All results below come from a machine-learned surrogate that estimates what the named method would give; none is a calculation or measurement. Some random noise has been added.

Within estimated HSE06, the defect-defect binding energy for the first-neighbour pair formed by a single Cu atom replacing Al and the V_Al defect in α-Al2O3 (remark: all defects neutral) comes to 0.4 eV.
At the estimated HSE06 level, the defect-defect binding energy for the W_i defect adjacent to one Cl atom in an interstitial position in bixbyite In2O3 (remark: all defects neutral) is 3.8 eV.
For the nearest-neighbour configuration of Ba substituting for Sr and an extra Ti atom between lattice sites in tetragonal SrTiO3, estimated HSE06 gives the defect binding energy (pair and separate parts all uncharged, positive means bound) as 0.5 eV.
The estimated HSE06 functional places the binding energy (cost of moving the two defects far apart, all species neutral) for Bi on the Te sublattice and substitutional Au on the Cd site on neighbouring sites in CdTe at 0.4 eV.
With exchange and correlation described by estimated HSE06, the binding energy (cost of moving the two defects far apart, all species neutral) for the nearest-neighbour configuration of Mn at a site normally held by B and W at a site normally held by B in cubic BN is 1.3 eV.
Applied to a defect pair in GaN (P63mc) with the Cu_i defect next to substitutional Be on the Ga site, estimated HSE06 gives the defect binding energy (pair and separate parts all uncharged, positive means bound) as 4.1 eV.
The estimated HSE06 number for the binding energy (neutral pair relative to its separate neutral parts, positive if bound) of Au occupying one Ca site and interstitial Pd side by side in fluorite CaF2 is 6.9 eV.
The estimated HSE06 prediction for the pair stabilization energy (energy saved by combining two neutral defects into a neutral complex) of a complex of an extra Cl atom between lattice sites and substitutional Se on the P site at nearest-neighbour separation in zinc-blende GaP is about 1.2 eV.
For the 1NN complex of B at an interstitial site with the S_i defect in rutile SnO2, we find the estimated HSE06 defect binding energy (pair and separate parts all uncharged, positive means bound) to be about 1.4 eV.
System: the B_i defect as a nearest neighbour of B at an interstitial site in wurtzite ZnO (remark: all defects neutral); functional: estimated HSE06; defect-pair binding energy: 0.40 eV.
The estimated HSE06 prediction for the defect-pair binding energy (all species neutral, positive for attraction) of the nearest-neighbour pair of Sr occupying one Mo site and interstitial Ta in bulk 2H-MoS2 is 2.09 eV.
